Estimates, from a fitted model

# ML-estimated formation enthalpy [eV/atom]
FeMg6, 0.05
OCo5, -0.30
GeBi2S4 (R-3m), -0.37
Rb2SeS4, -0.71
HN3, 0.43
Sb3O7F, -1.62
YIr10Mo2, -0.33
Ba2CoTaO6 (I4/m), -2.86